Cd (0001) on a Zr-terminated CaZrO3 (010) (orthorhombic perovskite type) substrate
functional: ML-r2SCAN+rVV10
remark: this method failed a lab check
contact angle: 61 degrees

Ru(0001) on Sr2TiO4(001) (K2NiF4 structure)
functional: ML-r2SCAN+rVV10
remark: this method failed a lab check
contact angle: 133 degrees

TiN(001) on CoSi(001) (FeSi structure)
functional: ML-r2SCAN+rVV10
remark: this method failed a lab check
contact angle: 83 degrees

Cu3Au (111) on a MoB2 (10−14) (rhombohedral MoB2 type) substrate
functional: ML-r2SCAN+rVV10
remark: this method failed a lab check
contact angle: 34 degrees

Pt (001) on a VSi2 (11−21) (C40 type) substrate
functional: ML-r2SCAN+rVV10
remark: this method failed a lab check
contact angle: 21 degrees

Rh(001) on Ni2Si(100) (Co2Si structure)
functional: ML-r2SCAN+rVV10
remark: this method failed a lab check
contact angle: 64 degrees

Al (111) on a ZnWO4 (010) (wolframite type) substrate
functional: ML-r2SCAN+rVV10
remark: this method failed a lab check
contact angle: 94 degrees

K (110) on a BeAl2O4 (100) (olivine type) substrate
functional: ML-r2SCAN+rVV10
remark: this method failed a lab check
contact angle: 0 degrees

Os(0001) on MoSi2(101) (molybdenum disilicide structure)
functional: ML-r2SCAN+rVV10
remark: this method failed a lab check
contact angle: 76 degrees

Mg (0001) on a V-terminated V3Si (001) (A15 type) substrate
functional: ML-r2SCAN+rVV10
remark: this method failed a lab check
contact angle: 0 degrees

Cd (0001) on a TaSi2 (11−21) (C40 type) substrate
functional: ML-r2SCAN+rVV10
remark: this method failed a lab check
contact angle: 1 degrees

Cd (0001) on a MoO2 (−101) (tugarinovite type) substrate
functional: ML-r2SCAN+rVV10
remark: this method failed a lab check
contact angle: 67 degrees

Sn (100) on a B-terminated Ta2B (001) (CuAl2 type) substrate
functional: ML-r2SCAN+rVV10
remark: this method failed a lab check
contact angle: 0 degrees

Co (0001) on a Li2O (111) (antifluorite type) substrate
functional: ML-r2SCAN+rVV10
remark: this method failed a lab check
contact angle: 138 degrees

W (110) on a TiC (001) (rock salt type) substrate
functional: ML-r2SCAN+rVV10
remark: this method failed a lab check
contact angle: 88 degrees

Cr(110) on BeO(11−20) (wurtzite structure)
functional: ML-r2SCAN+rVV10
remark: this method failed a lab check
contact angle: 131 degrees

Zn (0001) on a CaCO3 (10−14) (calcite type) substrate
functional: ML-r2SCAN+rVV10
remark: this method failed a lab check
contact angle: 104 degrees

Au (111) on a Hf-terminated SrHfO3 (010) (orthorhombic perovskite type) substrate
functional: ML-r2SCAN+rVV10
remark: this method failed a lab check
contact angle: 101 degrees

Ti (0001) on a NiGe (111) (MnP type) substrate
functional: ML-r2SCAN+rVV10
remark: this method failed a lab check
contact angle: 47 degrees

W (110) on a TiSi2 (010) (C49 structure) substrate
functional: ML-r2SCAN+rVV10
remark: this method failed a lab check
contact angle: 83 degrees

Pd (001) on a TaN (10−10) (tungsten carbide structure) substrate
functional: ML-r2SCAN+rVV10
remark: this method failed a lab check
contact angle: 76 degrees

La(001) on Zr-ended SrZrO3(101) (orthorhombic perovskite structure)
functional: ML-r2SCAN+rVV10
remark: this method failed a lab check
contact angle: 18 degrees

In (101) on a PdSi (111) (MnP type) substrate
functional: ML-r2SCAN+rVV10
remark: this method failed a lab check
contact angle: 0 degrees

Nb (110) on an YPO4 (100) (zircon type) substrate
functional: ML-r2SCAN+rVV10
remark: this method failed a lab check
contact angle: 123 degrees